At the ML-r2SCAN level, ZrNiAl4 (space group Cmcm) shows a reflectance R(λ_dip) of 53.8 %.